Machine-learning estimates for real and hypothetical materials.

ML-DD-RSH-CAM run on silver aluminum sulfide (AgAlS2) (space group I-42d, no. 122), Ni_Al (remark: further charges may be stable) finished: transition level above valence band (0/-1) = 1.1 eV